Estimated by a model fitted to DFT

Ge, Mn hopping between interstitial positions, charge state +2 / surrogate HSE06 hybrid DFT / migration barrier: 0.53 eV
Au (Fm-3m), Zn migration by the vacancy mechanism, fcc, on Au's site, paired with a vacancy of Au / ML-predicted r2SCAN meta-GGA / migration barrier: 0.5 eV
SiC (P6$_3$mc), vacancy-assisted diffusion of substitutional Cr on C sites, 4H, charge state 0 / ML-predicted r2SCAN meta-GGA / migration barrier: 4.96 eV
YOF (R$\bar{3}$m), Be hopping between interstitial positions, rhombohedral, charge state +2 / ML-estimated r2SCAN meta-GGA / migration barrier: 1.19 eV
ZrO$_2$ (P4$_2$/nmc), B hopping between interstitial positions, tetragonal, charge state +1 / estimated r2SCAN meta-GGA / migration barrier: 1.13 eV
Al$_2$O$_3$ (R$\bar{3}$c), Ru hopping between interstitial positions, corundum, charge state +4 / estimated r2SCAN meta-GGA / migration barrier: 4.78 eV
Sc2O3 (Ia-3), vanadium migration by the interstitial mechanism, bixbyite, charge +2 / ML-estimated r2SCAN meta-GGA / migration barrier: 2.29 eV
HfO$_2$ (Pca2$_1$), Sc hopping between interstitial positions, polar orthorhombic, charge state +3 / ML-predicted r2SCAN meta-GGA / migration barrier: 2.56 eV
LiTaO$_3$ (R3c), Zr hopping between interstitial positions, rhombohedral, charge state +4 / ML-predicted HSE06 hybrid DFT / migration barrier: 3.52 eV
GaSb, Ge hopping between interstitial positions, charge state +2 / ML-r2SCAN meta-GGA / migration barrier: 0.99 eV
ordered Si$_{0.5}$Ge$_{0.5}$ (F$\bar{4}$3m), C hopping between interstitial positions, ordered zinc-blende, charge state +2 / ML-predicted HSE06 hybrid DFT / migration barrier: 0.91 eV
Si, vanadium hopping between interstitial positions, charge state +1 / ML-estimated HSE06 hybrid DFT / migration barrier: 1.17 eV
GeO$_2$ (P3$_1$21), Lu hopping between interstitial positions, α-quartz, charge state +3 / ML-predicted HSE06 hybrid DFT / migration barrier: 0.65 eV
ZnS (F$\bar{4}$3m), Pd hopping between interstitial positions, zinc-blende, charge state +1 / ML-predicted r2SCAN meta-GGA / migration barrier: 0.35 eV
Cu$_2$O (Pn$\bar{3}$m), Mn hopping between interstitial positions, cuprite, charge state +3 / ML-estimated r2SCAN meta-GGA / migration barrier: 0.62 eV
ordered Hf$_{0.5}$Zr$_{0.5}$O$_2$ (Pc), Ta hopping between interstitial positions, ordered ferroelectric, charge state +2 / ML-HSE06 hybrid DFT / migration barrier: 2.33 eV
CaF$_2$ (Fm$\bar{3}$m), vacancy-assisted diffusion of substitutional Cl on F sites, fluorite-type, charge state +1 / ML-estimated r2SCAN meta-GGA / migration barrier: 1.63 eV
SiO$_2$ (P3$_2$21), Te hopping between interstitial positions, α-quartz, charge state 0 / surrogate r2SCAN meta-GGA / migration barrier: 0.64 eV
ZnTe, I hopping between interstitial positions, charge state -1 / surrogate r2SCAN meta-GGA / migration barrier: 0.94 eV
InP, H hopping between interstitial positions, charge state -1 / ML-r2SCAN meta-GGA / migration barrier: 1.17 eV
AlN (P63mc), vanadium migration by the interstitial mechanism, wurtzite, charge 0 / surrogate r2SCAN meta-GGA / migration barrier: 1.58 eV
AlAs, La hopping between interstitial positions, charge state +1 / estimated r2SCAN meta-GGA / migration barrier: 1.56 eV
WS2 (P63/mmc), Hf migration by the interstitial mechanism, bulk 2H, charge +2 / ML-estimated HSE06 hybrid DFT / migration barrier: 1.63 eV
CdTe (F-43m), W migration by the interstitial mechanism, zinc-blende, charge +2 / surrogate r2SCAN meta-GGA / migration barrier: 1.08 eV
BeO (P6$_3$mc), W hopping between interstitial positions, wurtzite, charge state 0 / ML-estimated HSE06 hybrid DFT / migration barrier: 2.02 eV
TiSi$_2$ (Fddd), vacancy-assisted diffusion of substitutional Sr on Si sites, C54 / estimated r2SCAN meta-GGA / migration barrier: 1.74 eV
ZnSe (F-43m), Br migration by the interstitial mechanism, zinc-blende, charge +3 / surrogate r2SCAN meta-GGA / migration barrier: 1.25 eV
BN (F$\bar{4}$3m), vacancy-assisted diffusion of substitutional La on B sites, zinc-blende, charge state -3 / estimated r2SCAN meta-GGA / migration barrier: 4.03 eV
LaAlO$_3$ (R$\bar{3}$c), Cd hopping between interstitial positions, rhombohedral, charge state +2 / surrogate r2SCAN meta-GGA / migration barrier: 1.18 eV